Surrogate-model predictions for known or invented materials

We ran ML-r2SCAN+rVV10 on calcium chloride (110) grown on copper(I) chloride (110) (remark: this method failed a lab check) and found that its work of separation is 0.36 J/m².
We ran ML-r2SCAN+rVV10 on tetragonal yttrium disilicide (001) grown on Zr₃GeO₈(101) (remark: this method failed a lab check) and found that its work of separation is 1.44 J/m².